Estimated by a model fitted to DFT

Compound	Space group	System	Theory	Result
SiC	-	interstitial He atoms in charge state +2, 3C	ML-predicted HSE06	kinetic barrier to long-range diffusion 1.94 eV
silicon	-	0 state of Co_Si with a neighbouring V_Si	ML-HSE06	migration enthalpy 1.24 eV
quartz-type GeO2	-	P interstitial [+3]	ML-r2SCAN	diffusion barrier 1.69 eV
LaAlO3	R-3c	Cr migration by the interstitial mechanism, rhombohedral, charge +1	estimated r2SCAN	migration barrier 1.81 eV
tetragonal ZrO2	-	Fe_int [+4]	estimated HSE06	migration energy 2.32 eV
polar orthorhombic HfO2	-	Cr interstitial [+6]	ML-predicted HSE06	hopping barrier for long-range diffusion 2.63 eV
LiTaO3	R3c	vacancy-mediated Te diffusion, rhombohedral, on O's site, paired with a vacancy of O, charge +2	ML-HSE06	long-range migration barrier 2.77 eV
germanium	-	interstitial Se atom carrying total charge 0	ML-predicted r2SCAN	activation energy for migration 1.23 eV